Surrogate-model predictions

formula; method; remark; work of separation [J/m²]
film of LaMg₃(110) on In(101); ML-estimated r2SCAN+rVV10; -; 1.7
film of Cr₃C(011) on Mg(101̄0); ML-estimated r2SCAN+rVV10; -; 2.9
film of LaBi(100) on Mg(0001); ML-estimated r2SCAN+rVV10; -; 0.9
P6222 NbSi2(10-10) on P4/mmm MnIr(110); ML-estimated r2SCAN+rVV10; -; 3.9
Pm-3m Ba3SnO(110) on P4/mmm CoPt(101); ML-estimated r2SCAN+rVV10; -; 1.4
film of Zr(0001) on SrMoO₃(110) (cubic perovskite structure); ML-estimated r2SCAN+rVV10; this method has passed no lab check, and failed one on pairs that react; 3.3
film of ZrH₂(112) on CsPbCl₃(110); ML-estimated r2SCAN+rVV10; this method failed a lab check: work of separation; 1
film of hexagonal Co(101̄0) on HfO₂(010) (Pbca); ML-estimated r2SCAN+rVV10; this method failed a lab check: work of separation; 1.8
film of LaTe(100) on monoclinic Al₂O₃(100); ML-estimated r2SCAN+rVV10; this method failed a lab check: work of separation; 0.4
P63/mmc Hf(0001) on Pnma Cr3C2(101); ML-estimated r2SCAN+rVV10; -; 5
film of Si₃Ge(110) [diamond structure (100)] on Bi₂GeO₅(100); ML-estimated r2SCAN+rVV10; -; 3.1
film of AlGa₃N₄(010) [wurtzite (11-20)] on SrMoO₄(001); ML-estimated r2SCAN+rVV10; -; 1.5
film of LiF(100) on InGaAs₂(001) [zincblende (100)]; ML-estimated r2SCAN+rVV10; -; 0.3
film of Pt₂Si(112) on NdHg(100); ML-estimated r2SCAN+rVV10; -; 3.3
film of Hf₃Te₂(001) on PtP₂(100); ML-estimated r2SCAN+rVV10; this method failed a lab check: work of separation; 0.5
film of Y₂C₃(110) on PdAs₂(110); ML-estimated r2SCAN+rVV10; -; 2.4
film of NbP(001) on CrO₂(101); ML-estimated r2SCAN+rVV10; -; 3.6
film of MgCu₂(100) on Au(100); ML-estimated r2SCAN+rVV10; -; 2.9
film of tetragonal MoO₂(100) on NbGe₂(101̄1); ML-estimated r2SCAN+rVV10; -; 1.6
film of TaS₂(0001) on AgGaS₂(101); ML-estimated r2SCAN+rVV10; this method failed a lab check: work of separation; 0.4
Fm-3m DyH2(111) on I41/amd NbBO4(100); ML-estimated r2SCAN+rVV10; this method failed a lab check: work of separation; 2.4
film of LaNi₂(111) on ThIr₅(112̄1); ML-estimated r2SCAN+rVV10; -; 3.5
Fd-3m ScNi2(110) on P4/mcc NbTe4(100); ML-estimated r2SCAN+rVV10; -; 2.2
film of Ir₃Ge₇(110) on NiB(010); ML-estimated r2SCAN+rVV10; -; 2.3
film of SrNbO₃(010) on ZnAl₂Se₄(100); ML-estimated r2SCAN+rVV10; this method failed a lab check: work of separation; 1
film of YSi(111) on SrRuO₃(010); ML-estimated r2SCAN+rVV10; -; 4.4
film of Sn(110) on RuB₂(110); ML-estimated r2SCAN+rVV10; -; 1.9
film of Ni₃Si(100) on RuO₂(100); ML-estimated r2SCAN+rVV10; -; 3
Pm-3m NiAl(110) on P63/mmc Pt2Si3(0001); ML-estimated r2SCAN+rVV10; -; 2.7
I-42d AgInS2(110) on I-42d ZnSnP2(110); ML-estimated r2SCAN+rVV10; -; 1.5
film of hexagonal Co(0001) on NaN₃(011̄2); ML-estimated r2SCAN+rVV10; this method failed a lab check: work of separation; 0.6
film of TaRu(101) on cubic ZrO₂(110); ML-estimated r2SCAN+rVV10; this method failed a lab check: work of separation; 2.6